Rough figures, taken from calculations and perturbed at random.

Approximate HSE06 migration barrier (along [0 0 1]) for diffusion of interstitial Cl in zircon-type ZrSiO4 (I4_1/amd, #141, -1 charge state) (remark: In r2SCAN a form with the displaced host atom further from the guest, or the host further rearranged, lies up to 0.5 eV below the lowest compact form): 0.36 eV.
Applied to vacancy-assisted diffusion of substitutional Se on S sites in bulk 2H-WS2 (P6_3/mmc, #194, neutral) (remark: At the highest saddle the closed shell isn't the lowest electronic state; If the spin changes on the way, to 2 unpaired electrons, the barrier in r2SCAN could be as low as 3.18 eV; If the spin changes on the way, to 2 unpaired electrons, the barrier in HSE06 could be as low as 3.23 eV), approximate r2SCAN gives the migration barrier (within the (0 0 1) plane) as about 2.70 eV.
Applied to diffusion of interstitial N in bulk 2H-WSe2 (P6_3/mmc, #194, neutral, unpaired electrons: 1), approximate r2SCAN gives the migration barrier (within the (0 0 1) plane) as 2.31 eV.
As for vacancy-assisted diffusion of substitutional Sn on Ga sites in zincblende GaP (F-43m, #216, -2 charge state), the migration barrier (in all three dimensions) with approximate HSE06 comes out at about 3.0 eV.
The approximate r2SCAN prediction for the migration barrier (along [0 1 0]) of diffusion of interstitial Co in β-Ga2O3 (C2/m, #12, +3 charge state) (remark: r2SCAN's barrier changed by -0.31 eV from the smaller supercell to the larger, so it may not be converged in the cell's size; At the highest saddle the closed shell isn't the lowest electronic state; If the spin changes on the way, to 4 unpaired electrons, the barrier in r2SCAN in the smaller cell could be as low as 1.05 eV; In r2SCAN, in the smaller cell, this record's own spin lies at only 0.96 eV at the highest saddle of the path with 4 unpaired electrons; If the spin changes on the way, to 2 unpaired electrons, the barrier in r2SCAN could be as low as 0.83 eV; If the spin changes on the way, to 2 unpaired electrons, the barrier in HSE06 could be as low as 0.78 eV; In r2SCAN, in the smaller cell, this record's own spin lies at only 0.80 eV at the highest saddle of the path with 2 unpaired electrons) is 1.82 eV.
The entry for vacancy-assisted diffusion of substitutional Si on Ni sites in fcc Ni (Fm-3m, #225) records the approximate r2SCAN migration barrier (in all three dimensions) as 0.97 eV.
What does approximate HSE06 give for the migration barrier (within the (0 0 1) plane) of Fe migration by the interstitial mechanism in BN (P63/mmc, hexagonal, charge +1, unpaired electrons: 3)? 0.86 eV.
The predicted migration barrier (along [0 0 1]) for diffusion of interstitial Ti in rutile GeO2 (P4_2/mnm, #136, +4 charge state) (remark: In r2SCAN a form with the displaced host atom further from the guest, or the host further rearranged, lies up to 0.3 eV below the lowest compact form), using approximate r2SCAN, is 0.8 eV.
Modelling diffusion of interstitial Mo in ordered zincblende InGaAs2 (P-4m2, #115, +2 charge state, unpaired electrons: 2) (remark: The search reached its limit of time before it had tried every likely hop, so a lower path is likelier than usual; If the spin changes on the way, to 4 unpaired electrons, the barrier in r2SCAN could be as low as 0.62 eV; If the spin changes on the way, to 4 unpaired electrons, the barrier in HSE06 could be as low as 0.62 eV) with approximate HSE06, one finds that the migration barrier (within the (0 0 1) plane) is 1.1 eV.
Turning to diffusion of interstitial S in ordered zincblende InGaAs2 (P-4m2, #115, neutral), the approximate r2SCAN migration barrier (within the (0 0 1) plane) amounts to about 1.24 eV.
Here the migration barrier (in all three dimensions) for diffusion of interstitial Sn in zincblende ZnSe (F-43m, #216, neutral) is given by approximate HSE06 as 0.44 eV.
System: vacancy-assisted diffusion of substitutional Cd on Zn sites in zincblende ZnSe (F-43m, #216, -2 charge state); functional: approximate r2SCAN; migration barrier (in all three dimensions): 1.0 eV.
In this work, the migration barrier (within the (1 0 0) plane) for S migration by the vacancy mechanism in HfO2 (P21/c, monoclinic, on O's site, paired with a vacancy of O, charge +2) at the approximate HSE06 level is 2.66 eV.
